At the ML-DFT (r2SCAN) level, VRh6Co5 (space group P-1) shows a plasma frequency of 3.69 eV.